Surrogate-model predictions

surrogate HSE06 gives C at a Hf site next to a Si atom occupying a Hf site in monoclinic HfO2 (remark: shallow levels aren't counted) a +3/+2 level relative to the VBM of 0.39 eV.
estimated HSE06 predicts that a Ba atom occupying an Al site next to F at an O site in corundum (Al2O3) has a pair binding energy at total charge 0 of 1.22 eV.
ML-predicted HSE06 gives a complex of germanium on the zirconium site and tin in place of one zirconium atom in monoclinic ZrO2 (remark: shallow levels aren't counted) a thermodynamic charge transition level (-2/-4) from the valence band of 4.46 eV.
ML-predicted HSE06 predicts that a vanadium interstitial complexed with Sb substituting for C in 4H-CSi has an E$_{bind}$ for $\mathrm{Sb_{C}}$[+] + $\mathrm{vanadium_{i}}$[2+] -> ($\mathrm{Sb_{C}}$-$\mathrm{vanadium_{i}}$)[3+] (energy cost of separating the pair) of -0.48 eV.